At the ML-r²SCAN+rVV10 with HSE06 band edges level, monolayer HfSe2 on Pt(100) (remark: this method failed a lab check) shows a Schottky barrier height for electrons of 0.49 eV.

At the ML-r²SCAN with HSE06's shift level, a-Al18.4Si12.5Ca8.2O60.9 (remark: a learned potential made the glass; this method failed a lab check) shows an estimated Eg (Tauc) of 6.18 eV.

According to ML-r²SCAN, CaAuAs (space group P63/mmc) has an estimated E_gap of 0.00 eV.

At the ML-r²SCAN with hybrid band edges level, the GaN/a-Nb0.6In0.4O2.1 interface (remark: a learned potential made the glass; this method failed a lab check) shows a conduction-band offset ΔEc (barrier for electrons) of 0.50 eV.

At the ML-r²SCAN level, an amorphous SiO2/HfO2 stack with an oxide layer whose cations are 50% aluminum and 50% molybdenum (remark: a learned potential made the glass; this method failed a lab check; the HfO2 is largely crystalline) shows a Vth change of 0.028 V.

According to ML-r²SCAN, a neutral Sm vacancy in SmRh2Ag (space group Pmma) (Sm-rich) has a formation enthalpy of 4.17 eV.

At the ML-r²SCAN level, a (102)-oriented surface of In2PtMo3Nb6 (space group P42/mmc) shows an electron work function of 4.10 eV.

According to ML-HSE06, Sr26Zn12HfS40 (space group Cm) has an estimated E_gap of 2.84 eV.